Rough figures, taken from calculations and perturbed at random

At the approximate HSE06 level, vacancy-assisted diffusion of substitutional fluorine on oxygen sites in hexagonal lanthana (P-3m1) (triply positive) (remark: The guest and the vacancy have formal charges of one sign, so they may repel, and be kept together only by the definition) shows a migration energy for two-dimensional diffusion in the (0 0 1) plane of 0.87 eV.
According to approximate r²SCAN, S migration by the interstitial mechanism in ZrO2 (P21/c) (monoclinic, charge +2) has a migration energy for two-dimensional diffusion in the (1 0 0) plane of 2.33 eV.
At the approximate r²SCAN level, vacancy-assisted diffusion of substitutional sulfur on nitrogen sites in β-silicon nitride (P63/m) (doubly positive) shows a migration barrier for 3D diffusion of 5.08 eV.
According to approximate r²SCAN, migration of the iron interstitial in α-quartz silicon dioxide (P3221) (singly positive, unpaired electrons: 3) has a migration barrier along [0 0 1] of 0.54 eV.
At the approximate r²SCAN level, Pd migration by the interstitial mechanism in Ga2O3 (C2/m) (β-phase, charge +2) shows a migration barrier along [0 1 0] of 0.95 eV.
According to approximate HSE06, migration of the copper interstitial in garnet Y3Al5O12 (Ia-3d) (singly positive) has a migration barrier for 3D diffusion of 0.28 eV.
According to approximate HSE06, migration of the sodium interstitial in zinc blende ZnS (F-43m) (singly positive) has a migration barrier for 3D diffusion of 0.83 eV.
At the approximate r²SCAN level, Fe migration by the interstitial mechanism in Si (Fd-3m) (diamond-cubic, charge 0, unpaired electrons: 2) shows a migration barrier for 3D diffusion of 0.88 eV.
At the approximate r²SCAN level, migration of the chromium interstitial in anatase titania (I41/amd) (triply positive, unpaired electrons: 3) shows a migration barrier for 3D diffusion of 1 eV.
At the approximate r²SCAN level, migration of the manganese interstitial in zinc blende boron nitride (F-43m) (net charge 0, unpaired electrons: 1) (remark: If the spin changes on the way, to 3 unpaired electrons, the barrier in r2SCAN could be as low as 1.60 eV; If the spin changes on the way, to 3 unpaired electrons, the barrier in HSE06 could be as low as 1.38 eV) shows a migration barrier for 3D diffusion of 1.97 eV.
At the approximate r²SCAN level, vacancy-assisted diffusion of substitutional nitrogen on germanium sites in diamond-cubic germanium (Fd-3m) (doubly negative, unpaired electrons: 1) (remark: The search reached its limit of time before it had tried every likely hop, so a lower path is likelier than usual; r2SCAN's barrier changed by +0.30 eV from the smaller supercell to the larger, so it may not be converged in the cell's size; At the lowest form or the saddle a carrier is only weakly bound, and spreads over much of the supercell) shows a migration barrier for 3D diffusion of 2.33 eV.
At the approximate HSE06 level, S migration by the interstitial mechanism in Y2O3 (Ia-3) (bixbyite, charge -2) (remark: In r2SCAN a form with the displaced host atom further from the guest, or the host further rearranged, lies up to 1.1 eV below the lowest compact form) shows a migration barrier for 3D diffusion of 1.85 eV.